Machine-learning estimates, not calculations

HgCdTe$_{2}$(100) [zincblende (110)] grown on BeF$_{2}$(10$\bar{1}$0)
functional: ML-predicted r2SCAN+rVV10
interface separation energy: 0.4 J m-2

Imm2 Cu2SnTe3(101) on Cmcm Fe3Al2Si4(010)
functional: ML-predicted r2SCAN+rVV10
interface separation energy: 1.9 J m-2

Cu(110) grown on Y$_{2}$C$_{3}$(110)
functional: ML-predicted r2SCAN+rVV10
interface separation energy: 2.5 J m-2

PdCoO$_{2}$(0001) grown on In(110)
functional: ML-predicted r2SCAN+rVV10
interface separation energy: 3.6 J m-2

Fm-3m Ni(110) on Pm-3m CoAl(111)
functional: ML-predicted r2SCAN+rVV10
interface separation energy: 5.1 J m-2

La$_{2}$O$_{2}$S(0001) grown on Pb$_{3}$O$_{4}$(110)
functional: ML-predicted r2SCAN+rVV10
interface separation energy: 0.5 J m-2

Ru$_{7}$B$_{3}$(0001) grown on Rh$_{2}$P(111)
functional: ML-predicted r2SCAN+rVV10
interface separation energy: 3.7 J m-2

Ru(0001) bonded to ZrSi(111)
functional: ML-predicted r2SCAN+rVV10
remark: this method has passed no lab check, and failed one on pairs that react
work of interfacial separation per unit area: 4.1 J m-2

Ca$_{2}$Ta$_{2}$O$_{7}$(110) grown on SrO$_{2}$(001)
functional: ML-predicted r2SCAN+rVV10
interface separation energy: 0.8 J m-2

Au(001) on Ni2B(101) (CuAl2 structure)
functional: ML-predicted r2SCAN+rVV10
remark: this method has passed no lab check, and failed one on pairs that react
work of interfacial separation per unit area: 3 J m-2

R-3 Mo3Te4(10-11) on P41212 SiO2(001)
functional: ML-predicted r2SCAN+rVV10
remark: this method failed a lab check: work of separation
interface separation energy: 0.9 J m-2

Pm-3m LaPd3(100) on Pnnm PtGe2(010)
functional: ML-predicted r2SCAN+rVV10
interface separation energy: 3 J m-2

Mg(0001) grown on ScPt$_{3}$(111)
functional: ML-predicted r2SCAN+rVV10
interface separation energy: 2.9 J m-2

Sr$_{3}$V$_{2}$O$_{8}$(0001) grown on BaO(100)
functional: ML-predicted r2SCAN+rVV10
interface separation energy: 0.7 J m-2

Ir(111) on Li2O(110) (antifluorite structure)
functional: ML-predicted r2SCAN+rVV10
remark: this method failed a lab check: a work of adhesion's change between two substrates
work of interfacial separation per unit area: 1.5 J m-2

Ti$_{2}$InN(0001) grown on CsCl(100)
functional: ML-predicted r2SCAN+rVV10
remark: this method failed a lab check: work of separation
interface separation energy: 0.9 J m-2